Machine-learning estimates, not calculations

ScAlN2 (010) (Pmc2_1) [wurtzite (10-10)] with a BAs (110) (F-43m) overlayer by ML-predicted r2SCAN+rVV10 => W_sep 2.91 J m⁻²
Sb2O3 (100) with a CuZn (110) overlayer by ML-predicted r2SCAN+rVV10 (remark: this method failed a lab check: a work of adhesion's change between two substrates) => W_sep 0.28 J m⁻²
LiPb (11-20) (R-3m) with a LiZn (110) (Fd-3m) overlayer by ML-predicted r2SCAN+rVV10 => W_sep 1.39 J m⁻²
Fm-3m Pb(110) on Fd-3m YNi2(111) by ML-predicted r2SCAN+rVV10 => W_sep 2.35 J m⁻²
Pm-3m ZrRu(110) on P-6m2 ZrTe(10-11) by ML-predicted r2SCAN+rVV10 => W_sep 2.81 J m⁻²
Ba3MgNb2O9 (01-11) (P-3m1) with a Na (100) (Im-3m) overlayer by ML-predicted r2SCAN+rVV10 (remark: this method failed a lab check: work of separation) => W_sep 1.24 J m⁻²
LaRh2 (110) (Fd-3m) with a MnIr (110) (P4/mmm) overlayer by ML-predicted r2SCAN+rVV10 => W_sep 3.79 J m⁻²
Nb3S4 (10-10) (P6_3/m) with a Pt (111) (Fm-3m) overlayer by ML-predicted r2SCAN+rVV10 => W_sep 2.34 J m⁻²
Ac2O3 (0001) (P-3m1) with a SrCN2 (01-12) (R-3m) overlayer by ML-predicted r2SCAN+rVV10 => W_sep 0.97 J m⁻²
MgB7 (010) (Imma) with an YbPd (110) (Pm-3m) overlayer by ML-predicted r2SCAN+rVV10 (remark: this method failed a lab check: work of separation) => W_sep 2.87 J m⁻²
Ga2O3 (100) (C2/m) with a Pa (110) (I4/mmm) overlayer by ML-predicted r2SCAN+rVV10 (remark: this method failed a lab check: work of separation) => W_sep 2.59 J m⁻²
ScSe (100) (Fm-3m) with a Zn (0001) (P6_3/mmc) overlayer by ML-predicted r2SCAN+rVV10 => W_sep 1.01 J m⁻²
Ca (100) (Fm-3m) with a LiZn (100) (Fd-3m) overlayer by ML-predicted r2SCAN+rVV10 => W_sep 1.2 J m⁻²
NdScO3 (100) (Pnma) with a ScPd3 (100) (Pm-3m) overlayer by ML-predicted r2SCAN+rVV10 (remark: this method failed a lab check: work of separation) => W_sep 1.82 J m⁻²
RbLaSe2 (11-20) (R-3m) with a HfSi2 (010) (Cmcm) overlayer by ML-predicted r2SCAN+rVV10 (remark: this method failed a lab check: work of separation) => W_sep 1.06 J m⁻²
Pd (100) (Fm-3m) with an YSi2 (103) (I4_1/amd) overlayer by ML-predicted r2SCAN+rVV10 => W_sep 4.47 J m⁻²
Mg2Sn (111) (Fm-3m) with a Ge (110) (Fd-3m) overlayer by ML-predicted r2SCAN+rVV10 => W_sep 1.09 J m⁻²
P63/mmc Tc(10-10) on P212121 BeO2H2(001) by ML-predicted r2SCAN+rVV10 (remark: this method failed a lab check: work of separation) => W_sep 0.83 J m⁻²
MgBe2N2 (0001) (P-3m1) with a SrAg5 (0001) (P6/mmm) overlayer by ML-predicted r2SCAN+rVV10 (remark: this method failed a lab check: work of separation) => W_sep 0.95 J m⁻²
ZnS (110) (F-43m) with a FeNi (100) (P4/mmm) overlayer by ML-predicted r2SCAN+rVV10 (remark: this method failed a lab check: work of separation) => W_sep 1.49 J m⁻²
ZrO2 (101) (P4_2/nmc) with a Ti8C5 (01-12) (R-3m) overlayer by ML-predicted r2SCAN+rVV10 (remark: this method failed a lab check: work of separation) => W_sep 2.29 J m⁻²
KNdS2 (0001) (R-3m) with a BiI3 (01-12) (R-3) overlayer by ML-predicted r2SCAN+rVV10 => W_sep 0.35 J m⁻²
Cu3Sn (100) (Pmmn) with a LiZn (111) (Fd-3m) overlayer by ML-predicted r2SCAN+rVV10 => W_sep 1.57 J m⁻²
Nb3Si (110) (P4_2/n) with a Nb3Te (110) (Pm-3n) overlayer by ML-predicted r2SCAN+rVV10 => W_sep 4.78 J m⁻²